trigonal Ca1 Cl9 Cs3 Ge2 (P-3m1) / ML-r²SCAN+rVV10 shifted to the HSE06 gap / predicted onset above band gap: 0.05 eV
monoclinic SrSc5Bi6 intermetallic (C2/m) / ML-r²SCAN+rVV10 / resistivity times mean free path along best axis: 38 ×10⁻¹⁶ Ω m²